{"compound": "TiTaMoAl", "space_group": "P4mm", "method": "ML-r2SCAN", "plasma energy [eV]": 2.74}
{"compound": "Y2RhSiGa4", "space_group": "Amm2", "method": "ML-r2SCAN", "plasma energy [eV]": 3.85}